Surrogate-model predictions

Crystal  Space group  System  Functional  Remark  Result
baddeleyite-type hafnium(IV) oxide  -  defect pair of interstitial vanadium and a missing O atom  estimated HSE06  shallow levels aren't counted  transition level ε(3+/2+) measured from the VBM 3.12 eV
2H-aluminium nitride  -  (Fe_i–Y_Al) defect complex  surrogate HSE06  shallow levels aren't counted  transition level ε(3+/2+) measured from the VBM 0.29 eV
α-quartz SiO2  P3221  interstitial Be next to interstitial F  ML-predicted HSE06  shallow levels aren't counted  transition level ε(+/-) measured from the VBM 6.21 eV